tetragonal Ca2PtNi3Sn4 (space group P-4m2, no. 115) by ML-r²SCAN -> plasma frequency 4.75 eV